Estimated by a model fitted to DFT

Task: estimate the estimated HSE06 hybrid DFT result for Zr at the Al position paired with Li at an interstitial site (Zr_{Al}–Li_{i}) in alpha-Al2O3 [R-3c] (remark: shallow levels aren't counted).
Answer: charge-state transition level (2+/+) referenced to the VBM 5.53 eV

Task: estimate the ML-estimated HSE06 hybrid DFT result for Na on C's site next to interstitial H in 3C-SiC [F-43m] (remark: shallow levels aren't counted).
Answer: charge-state transition level (2+/+) referenced to the VBM 0.66 eV